Estimates for ideal, clean interfaces

Task: estimate the ML-r2SCAN+rVV10 result for a R-3m CdCN2(11-20)/Pnma BaCO3(101) junction.
Answer: work of interfacial separation 0.86 J/m2

Q: What does ML-r2SCAN+rVV10 give for P63/mcm Zr5Si3(10-10) on Cc Cu2GeSe3(010) (remark: this method failed a lab check: work of separation)?
A: The work of interfacial separation is 2.85 J/m2.

Task: estimate the ML-r2SCAN+rVV10 result for a P-62m Pd2Si(11-21)/I4_122 CdAs2(110) junction (remark: this method failed a lab check: work of separation).
Answer: work of interfacial separation 1.3 J/m2

Q: What does ML-r2SCAN+rVV10 give for a P6_3/mmc Ti2AlC(0001)/F-43m CuI(111)B junction (remark: this method failed a lab check: work of separation)?
A: The work of interfacial separation is 2.44 J/m2.

Task: estimate the ML-r2SCAN+rVV10 result for a Fm-3m PbSe(110)/Fd-3m Si(110) junction.
Answer: work of interfacial separation 1.23 J/m2

Task: estimate the ML-r2SCAN+rVV10 result for C2/m Ni3Sn4(001) on Pbca PdS2(001) (remark: this method failed a lab check: work of separation).
Answer: work of interfacial separation 0.91 J/m2

Q: What does ML-r2SCAN+rVV10 give for Fm-3m ScSb(100) on Pbcm CaNb2O4(100) (remark: this method failed a lab check: work of separation)?
A: The work of interfacial separation is 1.19 J/m2.

Q: What does ML-r2SCAN+rVV10 give for a Fm-3m CoSi2(110)/F-43m InP(110) junction (remark: this method failed a lab check: work of separation)?
A: The work of interfacial separation is 1.52 J/m2.

Task: estimate the ML-r2SCAN+rVV10 result for a Fd-3m LiZn(110)/C222_1 Y3TaO7(100) junction (remark: this method failed a lab check: work of separation).
Answer: work of interfacial separation 1.42 J/m2

Task: estimate the ML-r2SCAN+rVV10 result for a Fd-3m LiZn(111)/Cmcm Hf3AlN(001) junction.
Answer: work of interfacial separation 2.14 J/m2

Q: What does ML-r2SCAN+rVV10 give for Cmcm ScSi(111) on R-3m RbTbSe2(10-11) (remark: this method failed a lab check: work of separation)?
A: The work of interfacial separation is 0.64 J/m2.

Q: What does ML-r2SCAN+rVV10 give for a P4/nmm LaCuOSe(102)/F-43m Li2AgSb(110) junction?
A: The work of interfacial separation is 0.9 J/m2.

Q: What does ML-r2SCAN+rVV10 give for an I4/mcm Mo5Ge3(100)/I4/mmm HfH2(112) junction?
A: The work of interfacial separation is 2.31 J/m2.

Q: What does ML-r2SCAN+rVV10 give for an Immm Na2PtO2(001)/P2_1/c Sr2B2O5(001) junction?
A: The work of interfacial separation is 0.84 J/m2.

Q: What does ML-r2SCAN+rVV10 give for I-4 ZnAl2Se4(001) on Cmcm Sr3Sn2O7(100)?
A: The work of interfacial separation is 1.1 J/m2.

Q: What does ML-r2SCAN+rVV10 give for Sr(001) on ZrN(001) (rock salt structure) (remark: this method has passed no lab check, and failed one on pairs that react)?
A: The work of separation (WoS) is 0.93 J/m2.

Q: What does ML-r2SCAN+rVV10 give for an I4_1/amd Mo2N(001)/I-42m Ag2BaGeS4(001) junction (remark: this method failed a lab check: work of separation)?
A: The work of interfacial separation is 1.31 J/m2.

Task: estimate the ML-r2SCAN+rVV10 result for a P6_3/mmc Al5C3N(0001)/P6_3/mmc InGaO3(0001) junction.
Answer: work of interfacial separation 1.31 J/m2

Task: estimate the ML-r2SCAN+rVV10 result for a Pnma LaFeO3(100)/P-4m2 AlInP2(001) [zincblende (100)] junction.
Answer: work of interfacial separation 0.92 J/m2

Q: What does ML-r2SCAN+rVV10 give for CuPd(110) on Ta-ended TaN(10−12) (tungsten carbide structure) (remark: this method has passed no lab check, and failed one on pairs that react)?
A: The work of separation (WoS) is 4.12 J/m2.

Q: What does ML-r2SCAN+rVV10 give for Pnma Cr3C(010) on F-43m GaAs(110) (remark: this method failed a lab check: work of separation)?
A: The work of interfacial separation is 3.17 J/m2.

Q: What does ML-r2SCAN+rVV10 give for a Fm-3m Au(110)/R-3m KHoS2(10-11) junction (remark: this method failed a lab check: work of separation)?
A: The work of interfacial separation is 0.87 J/m2.

Q: What does ML-r2SCAN+rVV10 give for a Pm-3m ThRh3(110)/Cmc2_1 Sr2Nb2O7(010) junction (remark: this method failed a lab check: work of separation)?
A: The work of interfacial separation is 1.52 J/m2.

Task: estimate the ML-r2SCAN+rVV10 result for I-42d ZnSnP2(100) on Pca21 CoAsS(010).
Answer: work of interfacial separation 1.04 J/m2

Q: What does ML-r2SCAN+rVV10 give for a Ccce AuSn4(001)/I4/mcm Ta2Ni(110) junction?
A: The work of interfacial separation is 3.32 J/m2.

Q: What does ML-r2SCAN+rVV10 give for an I4_1md NbAs(001)/R-3m RbPrSe2(10-11) junction (remark: this method failed a lab check: work of separation)?
A: The work of interfacial separation is 1.08 J/m2.

Q: What does ML-r2SCAN+rVV10 give for a P4_2/mnm V8N(100)/R-3m B6P(10-11) junction (remark: this method failed a lab check: work of separation)?
A: The work of interfacial separation is 5 J/m2.

Q: What does ML-r2SCAN+rVV10 give for P-4m2 HgCdTe2(100) [zincblende (110)] on Pnma SrHfO3(001)?
A: The work of interfacial separation is 0.66 J/m2.

Q: What does ML-r2SCAN+rVV10 give for a P6_3/mcm Sc5Ge3(10-11)/I222 Ag2BaSnS4(001) junction (remark: this method failed a lab check: work of separation)?
A: The work of interfacial separation is 1.83 J/m2.

Task: estimate the ML-r2SCAN+rVV10 result for an I4/mmm NbGa3(101)/P2_1/m In6S7(001) junction (remark: this method failed a lab check: work of separation).
Answer: work of interfacial separation 1.63 J/m2

Q: What does ML-r2SCAN+rVV10 give for an I4/mmm VNi3(101)/Fm-3m Co2MnSi(110) junction?
A: The work of interfacial separation is 4.66 J/m2.

Task: estimate the ML-r2SCAN+rVV10 result for Pm-3m Cu3Au(110) on R-3m NaInS2(10-14) (remark: this method failed a lab check: work of separation).
Answer: work of interfacial separation 1.32 J/m2